compound & space group & functional & result \\
\hline
rhombohedral As1 Ba1 Ni2 Sb1 & R$\bar{3}$m & ML-r²SCAN & bulk modulus B 72 GPa \\
monolayer Bi$_{2}$Te$_{3}$/Pb(111) interface & - & ML-r²SCAN+rVV10 & rigid work of separation 0.4 J/m² \\